Wherever a method is named below, the value is a machine-learned estimate of what it would give, not a calculation or measurement. Some random noise has been added.

The entry for the sulfur-on-Si substitution at the interface of Si(110) with an overlayer of PtGe2 (remark: an idealized interface) records the ML-DFT (r2SCAN) interface segregation energy (referenced to the dopant inside the semiconductor, negative if the best interface site attracts it) as -2.1 eV.
The ML-DFT (r2SCAN) number for the segregation energy of bismuth on the Si sublattice sitting between the Al2Mg2O5 film and the Si(100) surface (remark: an idealized interface; a learned potential made the glass) is -0.6 eV.
Within ML-DFT (r2SCAN), the bulk-to-interface transfer energy (dopant energy at the best interface site minus that in the semiconductor) for the chromium interstitial at the interface of YSb on Si(100) (remark: an idealized interface) comes to -1.2 eV.
In the case of nitrogen occupying one Si site located at the Si(100)/HfSiO4 boundary (remark: an idealized interface; a learned potential made the glass), the dopant segregation energy (best interface site relative to the semiconductor interior, negative if the interface is preferred) from ML-DFT (r2SCAN) is about -1.9 eV.
For cobalt at an interstitial site in the interfacial region of TiAl2/Si(100) (remark: an idealized interface), the energy of segregation (dopant at the optimal interface site minus dopant in the semiconductor) at the ML-DFT (r2SCAN) level of theory is about -1.83 eV.
For a single scandium interstitial at the interface that Si(100) forms with NbB (remark: an idealized interface), ML-DFT (r2SCAN) gives the segregation energy (best interface site versus semiconductor bulk, negative values favour pile-up) as -3.2 eV.
What does ML-DFT (r2SCAN) give for the interface segregation energy of the NbRh3/Si(100) heterointerface hosting interstitial lithium (remark: an idealized interface)? about -0.9 eV.
This section concerns the cobalt interstitial at the interface of Tb2O3 on Si(100) (remark: an idealized interface; a learned potential made the glass), whose solute segregation energy (energy with the dopant at its preferred interface site less that with it in the semiconductor) in ML-DFT (r2SCAN) is -1.3 eV.
With ML-DFT (r2SCAN), the interfacial segregation energy (energy at the preferred interface site, taking the semiconductor interior as zero) for the alpha-FeSi2 (tetragonal)/Ge(100) heterointerface hosting boron on a host lattice site (remark: an idealized interface) is -1.3 eV.
We consider the Mo_i defect at the interface of Si(100) with an overlayer of Pd2As (remark: an idealized interface), for which the ML-DFT (r2SCAN) segregation energy (negative when the best interface site is more stable than a site inside the semiconductor) is -1.8 eV.
Property: segregation energy per atom (most stable interface position minus a position inside the semiconductor); system: Sc5Si3 on SiGe(100) with the fluorine interstitial at the interface (remark: an idealized interface); ML-DFT (r2SCAN) value: -1.82 eV.
ML-DFT (r2SCAN) puts the segregation energy (energy change on moving the dopant from inside the semiconductor to its most stable interface site) for tantalum at an interstitial site sitting between the Ta0.9Nb0.1O2.5 film and the Si(100) surface (remark: an idealized interface; a learned potential made the glass) at about -0.17 eV.
In this work, the dopant segregation energy (best interface site relative to the semiconductor interior, negative if the interface is preferred) for a single manganese interstitial at the plane of contact between Ti5Si3 and Ge(100) (remark: an idealized interface) at the ML-DFT (r2SCAN) level is -3.66 eV.
Note that the ML-DFT (r2SCAN) energy of segregation (dopant at the optimal interface site minus dopant in the semiconductor) for one tellurium atom in place of a host Si atom at the Nb (bcc)/Si(100) interface (remark: an idealized interface) is -1.8 eV.
Modelling a single phosphorus atom replacing Si at the Si(100) face beneath a layer of Ta2Co (remark: an idealized interface) with ML-DFT (r2SCAN), one finds that the segregation energy per atom (most stable interface position minus a position inside the semiconductor) is -0.7 eV.
In ML-DFT (r2SCAN), the segregation energy (energy change on moving the dopant from inside the semiconductor to its most stable interface site) associated with the molybdenum interstitial where Cr meets SiGe(100) (remark: an idealized interface) is about -2.4 eV.
